Rough figures, taken from calculations and perturbed at random.

Question: For substitutional Sn on Ge or Si sites at the Ge/Si0.25Ge0.75(001) interface (1.59·10¹⁴ at./cm²) (remark: the alloy is an ordered stand-in), what is the total energy with the impurity replacing Ge in the first atomic layer of Ge minus that with it at the main interface site in approximate HSE? Answer: about -0.04 eV.
For the substitutional impurity energy in the third atomic plane of germanium, referenced to the principal interface site for P in place of Ge at the interface of GaAs on Ge(001) (1.55×10¹⁴ per cm²), the approximate r²SCAN value is 0.14 eV.
We report the approximate HSE ΔE (substituting for Ga in bulk Al0.25Ga0.75N, relative to the main interface site) for Al- or Ga-site Cd at the Al0.25Ga0.75N-on-GaN(0001) interface (2.85·10¹⁴ at./cm²) as about 0.0 eV.
If you need the energy of an interstitial in bulk GaAs relative to the main interface site for interstitial Li at the GaAs/Ge(001) interface (1.55·10¹⁴ at./cm²), approximate HSE gives 0.24 eV.
In the approximate r²SCAN description of interfacial Ga-site B in the InAs/GaSb(001) heterostructure (1.33·10¹⁴ at./cm²), the energy on the Ga site in the fourth atomic layer of GaSb relative to the main interface site is 0.0 eV.
The approximate r²SCAN number for the energy change on moving the dopant from the main interface site to the Ge lattice site in the seventh atomic layer on the Ge side of GaAs on Ge(001) with S incorporated on Ge sites at the interface (1.55·10¹⁴ at./cm²) is about 0.57 eV.
Approximate r²SCAN predicts the total energy with the impurity replacing Si in the first atomic layer of Si minus that with it at the main interface site for Ge on (110) Si with Pb substitution for either Ge or Si at the interface (1.59·10¹⁴ at./cm²) to be about 0.02 eV.
With exchange and correlation described by approximate r²SCAN, the ΔE (substituting for Ge in Si0.75Ge0.25 atomic layer 2, relative to the main interface site) for the Si0.75Ge0.25/Si(001) heterostructure with an interfacial Ge or Si atom replaced by Sn (1.69·10¹⁴ at./cm²) (remark: the alloy is an ordered stand-in) is 0.1 eV.
Property: ΔE (substituting for Ga in GaAs atomic layer 2, relative to the main interface site); system: Cd in place of Ga or In at the interface of In0.5Ga0.5P on GaAs(001) (1.56×10¹⁴ per cm²); approximate HSE value: 0.05 eV.
The predicted total energy with the impurity replacing Si in the first atomic layer of Si minus that with it at the main interface site for Te in place of Ge or Si at the interface of Si0.5Ge0.5 on Si(110) (1.19×10¹⁴ per cm²) (remark: the alloy is an ordered stand-in), using approximate r²SCAN, is about 0.07 eV.
In this work, the energy for Ge-site substitution in the second atomic layer of Ge with respect to the main interfacial site for substitutional Ga on Ge or Si sites at the Ge/Si0.25Ge0.75(001) interface (1.59·10¹⁴ at./cm²) (remark: the alloy is an ordered stand-in) at the approximate HSE level is about 0.02 eV.
For Al- or Ga-site Be at the AlAs-on-GaAs(001) interface (1.56·10¹⁴ at./cm²), the approximate HSE energy on the Ga site in the fourth atomic layer of GaAs relative to the main interface site is 0.01 eV.
The table lists the approximate r²SCAN E(Ge site, interior of Ge) − E(main interface site) for Te in place of Ge or Si at the interface of Ge on Si(001) (1.69×10¹⁴ per cm²) as 0.2 eV.
For Al- or Ga-site Mn at the Al0.25Ga0.75As-on-GaAs(001) interface (1.56·10¹⁴ at./cm²), the approximate r²SCAN energy change on moving the impurity from the main interface site to the Ga site in the first atomic layer of GaAs is 0.0 eV.
In the case of Be in place of Si at the interface of GaP on Si(001) (1.69×10¹⁴ per cm²), the E(Si site, interior of Si) − E(main interface site) from approximate r²SCAN is 1.1 eV.
At the approximate r²SCAN level, the energy difference (Ge site in the 3rd atomic plane of Si0.75Ge0.25 minus main interface site) for Pb in place of Ge or Si at the interface of Si on Si0.75Ge0.25(001) (1.66×10¹⁴ per cm²) (remark: the alloy is an ordered stand-in) is about 0.00 eV.
Evaluating the energy of an interstitial in bulk In0.25Ga0.75N relative to the main interface site for In0.25Ga0.75N on GaN(0001) with H incorporated interstitially at the interface (2.85·10¹⁴ at./cm²) with approximate r²SCAN gives 0.07 eV.
Using approximate r²SCAN, we find that the ΔE (substituting for P in bulk In0.5Al0.5P, relative to the main interface site) for interfacial P-site S in the In0.5Al0.5P/In0.5Ga0.5P(001) heterostructure (1.55·10¹⁴ at./cm²) is about 0.0 eV.
